Properties predicted by machine learning for known or invented materials.

formula; symmetry; case; method; remark; result
MgHfO₃/GaN interface; -; -; ML-r2SCAN with hybrid band edges; "a learned potential made the glass; this method failed a lab check"; conduction band offset (CBO, MgHfO₃ relative to GaN) 1.73 eV
Ti-W-B metallic glass (16 at.% W and 3 at.% B, balance Ti); -; -; ML-r2SCAN; a learned potential made the glass; volumetric mass density 6.85 g/cm3
Sr3Ga3SbSi2O14; P321; Mg on Si's site, in the growth that favours it most; ML-r2SCAN with HSE06 band edges; further charges may be stable; energy of defect formation with the Fermi level at the gap centre 2.25 eV
strontium tin oxide SrSnO₃; Pnma; pair of Sn_Sr and Sr_Sn antisite defects, charge: 0; ML-r2SCAN; -; total energy change on exchanging the positions of two nearby atoms 4.40 eV
calcium yttrium zinc selenide CaY₂ZnSe₅; C2/c; Va_Y, at the chemical potential limit most favorable to the defect; ML-r2SCAN with HSE06 band edges; further charges may be stable; energy of defect formation with the Fermi level at the gap centre 1.73 eV
junction between β-(Al₀.₃₇₅Ga₀.₆₂₅)₂O₃ and β-(In₀.₁₂₅Ga₀.₈₇₅)₂O₃ (substrate: β-Al₀.₅Ga₁.₅O₃(001)); -; -; an ML model of a dielectric-dependent hybrid+SOC; this method failed a lab check; conduction band step from β-Al₀.₇₅Ga₁.₂₅O₃ to β-In₀.₂₅Ga₁.₇₅O₃ -0.86 eV
BaSe; P63/mmc; (0001) surface; ML-r2SCAN+rVV10; -; E_vac − E_VBM 4.47 eV
copper scandium oxide CuSc₂O₄; P3m1; (112̄0) surface plane; ML-r2SCAN; -; γ_surf 1.14 J/m2
HfBi2NiO6; R3; -; ML-r2SCAN+U; -; me* 0.98 m_e
samarium rhodium germanide SmRh₂Ge₂; I4/mmm; (001) surface plane; ML-r2SCAN; -; ΔE_CO* (r2SCAN) -1.13 eV
amorphous silicon yttrium oxide (Y/(Si+Y) = 0.48); -; -; ML-HSE06; a learned potential made the glass; predicted E_gap (incl. tail states) 5.71 eV
YCl₃·6H₂O; P2/c; -; ML-HSE06; -; predicted E_gap 6.94 eV